Properties predicted by machine learning for real and hypothetical materials (not simulated directly):

We ran ML-DFT (r2SCAN) on tantalum carbide (Ta5C3) (space group Pbca) and found that its plasma frequency ωp is 2.74 eV.
When La14SnB4Ir10 (space group I4/mcm) is calculated with ML-DFT (r2SCAN), the plasma frequency ωp is 1.68 eV.
We ran ML-DFT (r2SCAN) on HfNi4Pt intermetallic (space group F-43m) and found that its plasma frequency ωp is 3.23 eV.
When La2Pd5Au5 intermetallic (space group F-43m) is calculated with an ML model of the bands' velocities (r2SCAN, with PBEsol's spin-orbit correction), the r2SCAN plasma frequency is 3.02 eV.